# Neural-network predictions for materials that may not exist

Within ML-r2SCAN, the SrSi/InGaP2(001) contact is found to have an areal energy density of the interface of -0.6 J m-2.

CdI2-type CoBr2 was studied in ML-r2SCAN+U+rVV10 and PBEsol+U, where its electronic contribution to the dielectric constant equals 4.5.